Predictions of a model fitted to DFT for possibly hypothetical materials.

La5Pb3I (P6_3/mcm, no. 193) | ML-r2SCAN | S-wave velocity VS 1.92 km s⁻¹
Ge14H10Fe4O6Zn (P-1, no. 2) | ML-r2SCAN+rVV10 | S-wave velocity VS 2.17 km s⁻¹
MgHgCu2S4 (I-42m) | ML-r2SCAN+rVV10 | S-wave velocity VS 1.74 km s⁻¹
PbU2Se5 (P2_1/c, no. 14) | ML-r2SCAN | S-wave velocity VS 1.78 km s⁻¹